Surrogate-model predictions

- BaAu2P4(001)/Nd2O3(0001) interface: ML-predicted r²SCAN+rVV10 work of separation 0.86 J m-2
- Nb(110)/Co2Al9(001) interface: ML-predicted r²SCAN+rVV10 work of separation 3.89 J m-2